Estimates for ideal, clean interfaces

film of P6₃/mmc NiSb(0001) on R3̄c AlF₃(101̄4) | ML-estimated r²SCAN+rVV10 (remark: this method failed a lab check: work of separation) | work of separation per unit area: 0.8 J/m2
film of C2/m Nb₆C₅(111̄) on P6/mmm HfB₂(0001) | ML-estimated r²SCAN+rVV10 | work of separation per unit area: 4.5 J/m2